According to ML-r²SCAN+rVV10 on a learned potential's paths, interstitial tellurium ($\mathrm{Te_{i}}$) diffusion in Mg$_{3}$CdGa$_{2}$GeTe$_{7}$ in P-43m (path: the easiest) has an activation energy for migration of 0.42 eV.